Crystal & Space group & Functional & Resistivity–mean free path product along the worst axis [×10⁻¹⁶ Ω m²] \\
\hline
monoclinic Mn$_3$FeSiPPd & C2/m & ML-r2SCAN & 43 \\